Machine-learning estimates, not calculations

the Cmcm tantalum monoboride (010)/I4/mmm Sr4As2O (101) interface was studied in ML-r²SCAN+rVV10 (remark: this method failed a lab check: work of separation), where its ideal work of separation equals 1.57 J/m^2.